Values estimated by a neural network for known or invented materials

| Compound | Space group | Theory | Static k value |
|---|---|---|---|
| NiTiSi<sub>2</sub>O<sub>7</sub> | No. 1 | ML-r²SCAN+U, with HSE06's ε∞ | 10.3 |
| Cu2VN3(AsN4) | Cm | ML-r²SCAN and HSE06 | 10.0 |
| Ni<sub>3</sub>PdPt<sub>2</sub>O<sub>9</sub> | No. 158 | ML-r²SCAN+U and HSE06 | 10.9 |
| Lu<sub>2</sub>SiO<sub>5</sub> | No. 14 | ML-r2SCAN | 11.7 |
| Sr<sub>2</sub>Sc<sub>2</sub>O<sub>5</sub> | No. 46 | ML-r²SCANh | 15.9 |
| Ra<sub>2</sub>HfSe<sub>4</sub> | No. 139 | ML-r²SCAN and r²SCAN+rVV10 | 30.4 |
| PaCoPb | No. 216 | ML-r2SCAN | 43.0 |
| Ca2Al4Si3S7 | P4mm | ML-r²SCAN+rVV10 | 12.7 |